A fitted model's guesses for real and hypothetical materials (not first-principles results):

We ran ML-r2SCAN meta-GGA on Rb$_2$Zr$_2$Ti$_5$As$_6$ (I$\bar{4}$m2) and found that its plasma frequency ω$_p$ is 2.24 eV.